| compound | symmetry | functional | remark | highest Γ-point phonon frequency [cm-1] |
|---|---|---|---|---|
| RaSrCd2Se2S2 | Pbcn | ML-r2SCANh | without LO-TO splitting | 292 |
| Ca2Y2O5 | P-3 | ML-r2SCAN | without LO-TO splitting | 593 |
| rhombohedral O3 Si1 Sn1 | R-3 | ML-r2SCAN+rVV10 | without LO-TO splitting | 847 |
| orthorhombic Ba3 Nb1 P4 | Pnma | ML-r2SCAN+rVV10 | without LO-TO splitting | 444 |
| pyrochlore Tb2Ge2O7 | - | ML-r2SCAN | without LO-TO splitting | 756 |
| Ra2InTaO6 | Fm-3m | ML-r2SCAN | without LO-TO splitting | 796 |
| rhombohedral As1 Br4 Ca8 P3 | R-3m | ML-r2SCAN+rVV10 | without LO-TO splitting | 296 |
| monoclinic As2 Fe1 O4 | C2 | ML-r2SCAN+U | without LO-TO splitting | 802 |
| trigonal Al1 As2 Li2 Rb1 | P3m1 | ML-r2SCAN | without LO-TO splitting | 413 |
| trigonal Br1 H2 Sc1 | P-3m1 | ML-r2SCAN+rVV10 | without LO-TO splitting | 1323 |
| tetragonal Pt5 Se1 Zn1 | P4/mmm | ML-r2SCAN | without LO-TO splitting | 228 |
| Sr4TeSe3 | P2/c | ML-r2SCAN+rVV10 | without LO-TO splitting | 170 |
| monoclinic Fe4 Ir4 Ni1 Ru2 | P21/m | ML-PBEsol+U | without LO-TO splitting | 286 |
| tetragonal Bi2 O4 Zn1 | I41/amd | ML-HSE06 | without LO-TO splitting | 646 |
| tetragonal Co2 F6 Zn1 | P42/mnm | ML-r2SCAN+U | without LO-TO splitting | 514 |
| Cr3S4 | Fm-3m | ML-r2SCAN | without LO-TO splitting | 361 |